According to ML-r²SCAN+rVV10 with HSE06 band edges, 1L-SnO supported on niobium disulfide (remark: this method failed a lab check) has an electron barrier of 3.25 eV. At the ML-r²SCAN+rVV10 with HSE06 band edges level, 1L-PbI2 supported on rhodium(100) (remark: this method failed a lab check) shows an electron barrier of 1.19 eV.